A fitted model's guesses for known or invented materials (not first-principles results).

ML-r2SCAN+rVV10 with HSE06 band edges gives P incorporated on the S sublattice (PS) in cubic Ag3 Nb1 S4 (space group P-43m, No. 215) (remark: further charges may be stable) a (0/-) CTL above the VBM of 0.96 eV.